These calculated values have been blurred a little, so none is exact.

For Sn substituting for Al or Ga at the AlN/GaN(0001) interface (incorporated dose: 2.85x10^14 at/cm2), approximate HSE06 gives the energy relative to the main interface site (in place of Ga, in the third atomic layer of GaN) as about -0.06 eV.
Density functional theory with approximate HSE06 puts the energy relative to the main interface site (in place of As, in the first atomic layer of GaAs) for sulfur substituted for arsenic at the interface of Al0.5Ga0.5As grown on GaAs(001) (incorporated dose: 1.56x10^14 at/cm2) at 0.1 eV.
Our approximate r2SCAN estimate of the energy relative to the main interface site (in place of Si, in the interior of Si) for substitutional Be on Ge or Si sites at the Si0.5Ge0.5/Si(110) interface (incorporated dose: 1.19x10^14 at/cm2) (remark: the alloy is an ordered stand-in) is about 0.6 eV.
For magnesium occupying the germanium site at the interface of GaAs grown on (110)-oriented germanium (incorporated dose: 1.46x10^14 at/cm2), we find the approximate HSE06 energy relative to the main interface site (in place of Ge, in the first atomic layer of Ge) to be about 0.1 eV.
